Surrogate-model predictions

| Formula | Method | Remark | W_sep [J m-2] |
|---|---|---|---|
| film of GaAs(110) [F-43m] on SnF4(001) [I4/mmm] | estimated r2SCAN+rVV10 | - | 0.22 |
| I-42d AgGaS2(101) on Fm-3m MgSe(100) | estimated r2SCAN+rVV10 | - | 0.43 |
| film of Rh(111) [Fm-3m] on Ti6Ge5(110) [Ibam] | estimated r2SCAN+rVV10 | - | 5.03 |
| film of NdTe(100) [Fm-3m] on Xe(111) [Fm-3m] | estimated r2SCAN+rVV10 | this method failed a lab check: work of separation | 0.13 |
| Rh(001) on an α-MoB-structured MoB(110) substrate | estimated r2SCAN+rVV10 | this method has passed no lab check, and failed one on pairs that react | 4.73 |
| film of Pt2Ge3(001) [Pnma] on BaO2H2(001) [P21/c] | estimated r2SCAN+rVV10 | this method failed a lab check: work of separation | 0.63 |
| film of Y3Ge4(001) [Cmcm] on SrSn(001) [Cmcm] | estimated r2SCAN+rVV10 | - | 0.98 |
| film of Ru(10-10) [P63/mmc] on LiO(0001) [P63/mmc] | estimated r2SCAN+rVV10 | this method failed a lab check: work of separation | 1.21 |
| Ti(0001) on B-ended Mo2B(001) (CuAl2 structure) | estimated r2SCAN+rVV10 | this method has passed no lab check, and failed one on pairs that react | 5.47 |
| P4/mmm MnPt(110) on R-3m BaSiF6(11-20) | estimated r2SCAN+rVV10 | this method failed a lab check: work of separation | 0.46 |
| P6/mmm HfB2(10-11) on F-43m ZnTe(110) | estimated r2SCAN+rVV10 | this method failed a lab check: work of separation | 1.2 |
| P-3m1 Ti2O(0001) on R-3c Fe2O3(0001) | estimated r2SCAN+rVV10 | this method failed a lab check: work of separation | 3.85 |
| Ag(001) on a Ga2O3(11−20) (corundum type) substrate | estimated r2SCAN+rVV10 | this method failed a lab check: a work of adhesion's change between two substrates | 1.09 |
| film of RhSi(100) [P213] on ScS(100) [Fm-3m] | estimated r2SCAN+rVV10 | - | 1.7 |
| Re(0001) on a fluorite-structured NiSi2(110) substrate | estimated r2SCAN+rVV10 | this method has passed no lab check, and failed one on pairs that react | 4.15 |
| film of YB4(100) [P4/mbm] on YGa2(0001) [P6/mmm] | estimated r2SCAN+rVV10 | - | 2.75 |